Machine-learning estimates, not calculations

cubic TiN(100) with a hexagonal close-packed Lu(0001) overlayer; surrogate r²SCAN+rVV10; work of separation 2.55 J/m²
rhombohedral LaAlO₃(10-14) with a monoclinic InTaO₄(110) overlayer; surrogate r²SCAN+rVV10; work of separation 2.23 J/m²
Fm-3m PbTe(100) on Cc Cu2SnS3(010); surrogate r²SCAN+rVV10; work of separation 0.64 J/m²
Pm-3m SrHg(100) on Pmn21 Te2SO7(010); surrogate r²SCAN+rVV10 (remark: this method failed a lab check: work of separation); work of separation 1.3 J/m²
Al(111) on YAlO3(010) (orthorhombic perovskite structure); surrogate r²SCAN+rVV10 (remark: this method failed a lab check: a work of adhesion's change between two substrates); work of separation 1.98 J/m²
CsCl-type TiRe(111) with a cubic ScPd₃(111) overlayer; surrogate r²SCAN+rVV10; work of separation 3.77 J/m²
orthorhombic KCuO₂(110) with a face-centered cubic Pb(111) overlayer; surrogate r²SCAN+rVV10 (remark: this method failed a lab check: work of separation); work of separation 0.54 J/m²
orthorhombic BaCO₃(001) with a cubic CoSi₂(110) overlayer; surrogate r²SCAN+rVV10 (remark: this method failed a lab check: work of separation); work of separation 0.42 J/m²
CsCl-type TiTc(100) with a tetragonal NbAs(101) overlayer; surrogate r²SCAN+rVV10; work of separation 4.51 J/m²
orthorhombic V₃B₄(110) with an orthorhombic NbB(010) overlayer; surrogate r²SCAN+rVV10; work of separation 4.58 J/m²
orthorhombic Hf₃AlN(001) with an orthorhombic NbB(001) overlayer; surrogate r²SCAN+rVV10; work of separation 3.87 J/m²
tetragonal TiAl(110) with a hexagonal Tm(0001) overlayer; surrogate r²SCAN+rVV10; work of separation 2.72 J/m²
hexagonal Tc(0001) with a cubic Pd₃Sn(111) overlayer; surrogate r²SCAN+rVV10; work of separation 4.36 J/m²
cubic Lu₂Ti₂O₇(100) with a cubic ScS(100) overlayer; surrogate r²SCAN+rVV10 (remark: this method failed a lab check: work of separation); work of separation 1.38 J/m²
cubic SrO(100) with a cubic HfB₁₂(111) overlayer; surrogate r²SCAN+rVV10 (remark: this method failed a lab check: work of separation); work of separation 1.26 J/m²
cubic Ti₂C(100) with a tetragonal MoB(001) overlayer; surrogate r²SCAN+rVV10; work of separation 4.85 J/m²
hexagonal ScB₂(0001) with a hexagonal ZrNi₃(0001) overlayer; surrogate r²SCAN+rVV10; work of separation 5.72 J/m²
rhombohedral RbHoSe₂(10-14) with a cubic LuPd(111) overlayer; surrogate r²SCAN+rVV10 (remark: this method failed a lab check: work of separation); work of separation 1.15 J/m²
P63/mmc La(0001) on P63/mmc Hf2S(10-12); surrogate r²SCAN+rVV10; work of separation 2.46 J/m²
cubic Li₂Se(111) with a pyrochlore Lu₂Sn₂O₇(110) overlayer; surrogate r²SCAN+rVV10; work of separation 0.94 J/m²
trigonal Ta₂C(01-11) with a tetragonal NbP(001) overlayer; surrogate r²SCAN+rVV10; work of separation 4.14 J/m²
trigonal SrMg₂Sb₂(0001) with a NaCl-type PaN(100) overlayer; surrogate r²SCAN+rVV10 (remark: this method failed a lab check: work of separation); work of separation 1.15 J/m²
orthorhombic Au₂O₃(110) with a monoclinic Bi₂O₃(10-1) overlayer; surrogate r²SCAN+rVV10; work of separation 1.31 J/m²
hexagonal InGaO₃(0001) with an orthorhombic YGe(111) overlayer; surrogate r²SCAN+rVV10 (remark: this method failed a lab check: work of separation); work of separation 2.09 J/m²